Estimates, from a fitted model

# ML-estimated melting point T_m [K]
As₂GeRb₂S₆, 760
HfSn2Cl12, 470
Y3As5O12, 1200
CaMg, 990
Cl₆O₂PV, 350
KORb, 900
KN₃O₅, 450
Sb4S3O15, 730
Al2B, 1200
PRhV, 1700
Be₁₃Ce₄V₆, 1500
Co₂DySn, 1600
O₁₀Si₂Sr₃W, 1800
EuO₄P₂, 1100
Na2V2Bi2O9, 1100
CdTa, 1700